1L-ZrNCl/VSe2 by ML-r2SCAN+rVV10 → ideal work of separation (unrelaxed) 0.24 J/m^2
amorphous Ge34Hf19Se47 by ML-r2SCAN (remark: a learned potential made the glass) → DC dielectric constant 20.1
Ti2ZrO5 (space group No. 13) by ML-r2SCAN+U → predicted band gap E_g 1.13 eV
Cu2Pt3Ca(10-11) (space group No. 191) by ML-r2SCAN → surface energy per unit area 1.65 J/m^2
amorphous Co49Al23Ga15Zr13 by ML-r2SCAN (remark: a learned potential made the glass) → E_form -0.19 eV per atom
SnIr6Mg5 (space group No. 65) by ML-r2SCAN → room-temperature resistivity 4.7 μΩ cm
MnN4H10Mo2O8 (space group No. 2) by ML-r2SCAN+U+rVV10 → effective mass (holes) 13.3 m_e
Pa2Sb9H2SeS14 (space group No. 31) by ML-r2SCAN+rVV10 → predicted band gap E_g 0.05 eV
Ga2AsS4 (space group No. 126), Ga_As center by ML-HSE06 (remark: further charges may be stable) → donor level (+1/0) above E_v 0.59 eV
interface of Al0.8125In0.1875N with GaN, (0001) orientation, at the in-plane lattice constant of Al0.5Ga0.5N by ML-HSE06 + SOC (remark: this method failed a lab check) → conduction band lineup (GaN measured from In0.1875Al0.8125N) -0.28 eV
NiBe5Te6 (space group No. 131) by ML-r2SCAN → ε_∞ 7.87
Mo8VYCa (space group No. 123) by ML-r2SCAN → predicted band gap E_g 0.00 eV